Source of all values: a machine-learned model estimating the named method's output, not calculations or measurements. Some random noise has been added.

Question: For zirconium in an interstitial position next to carbon at the germanium position in zinc-blende Si₀.₅Ge₀.₅ (F4̄3m, modeled as an ordered alloy), what is the binding energy E_b (energy released on pairing) for neutral defects in ML-predicted HSE06? Answer: 0.3 eV.
With the ML-predicted HSE06 functional, the interstitial trapping energy for the defect in diamond cubic Si (Fd-3m) made by adding the Li interstitial to the vacancy-dopant cluster N4V (remark: all defects neutral) works out to 1.55 eV.
Modelling the vacancy-dopant cluster SeInV in germanium with ML-predicted HSE06, one finds that the cluster binding energy (isolated neutral vacancy and dopants minus the neutral cluster) is about 3.55 eV.
Entry for a pair made of a Fe dopant on a Si site and a Nb dopant on a Si site in zinc blende SiGe (ordered alloy phase): ML-predicted HSE06 Eb for neutral pair from neutral constituents (positive if bound) = about 1.2 eV.
As for a nearest-neighbor Br_Ge–Y_Ge pair in germanium, the pairing energy for neutral defects (positive means attraction) with ML-predicted HSE06 comes out at 3.2 eV.
We report the ML-predicted HSE06 binding energy E_b for neutral defects (isolated defects minus complex) for F on Ge's site next to Si on Ge's site in diamond-cubic Ge (Fd-3m) as 0.84 eV.
When the Pt–Pt complex (Pt_Si–Pt_i) in silicon is treated with ML-predicted HSE06, the complex binding energy for neutral defects (energy cost of separating the pair) is 1.4 eV.
Going by ML-predicted HSE06, the binding energy (positive if they attract) (between neutral defects) for W at a substitutional site adjacent to Co at a substitutional site in Ge should be 1.17 eV.
This section concerns interstitial Na added to the Ge2V complex in elemental silicon-I (remark: all defects neutral), whose stepwise interstitial binding energy in ML-predicted HSE06 is 2.2 eV.
In ML-predicted HSE06, the interstitial detachment energy (cost of moving the added interstitial far from the cluster, all species neutral) associated with the complex formed when the Al_i defect joins the Al4V complex in diamond cubic Si (No. 227) is 2.1 eV.
Property: pairing energy (neutral defects, > 0 is attractive); system: interstitial Au paired with interstitial S (Au_i–S_i) in diamond cubic elemental silicon (Fd-3m, #227); ML-predicted HSE06 value: 0.9 eV.
The total binding energy for a vacancy whose nearest neighbours include one As and three B in Ge (remark: all defects neutral), according to ML-predicted HSE06, is 2.4 eV.
The ML-predicted HSE06 number for the trap binding energy (last interstitial only, all species neutral, positive if trapped) of one Cu atom in an interstitial position bound to the Ga2V cluster in Ge is 2.65 eV.
ML-predicted HSE06 neutral-interstitial binding energy for the Pd_i defect added to a vacancy whose nearest neighbours include two Al in diamond cubic silicon: 3.4 eV.
The ML-predicted HSE06 functional places the total neutral-cluster binding energy for a cluster of three Ga and one Si substituted next to a vacancy in diamond-cubic Ge (Fd-3m) at 1.4 eV.
The ML-predicted HSE06 prediction for the binding energy (positive if they attract) (between neutral defects) of interstitial O next to interstitial S in zinc-blende SiGe (F-43m, an ordered alloy) is 0.4 eV.
The ML-predicted HSE06 total association energy (energy released when the vacancy and all dopants come together, all species neutral) for a single SnN3V defect in diamond-cubic Ge (Fd-3m) is 5.5 eV.
ML-predicted HSE06 predicts the pairing energy (neutral pair from neutral constituents, > 0 is attractive) for a C–Sb defect pair (C<sub>Ge</sub>–Sb<sub>Ge</sub>) in zinc-blende Si<sub>0.5</sub>Ge<sub>0.5</sub> (F-43m, ordered alloy) to be 0.46 eV.
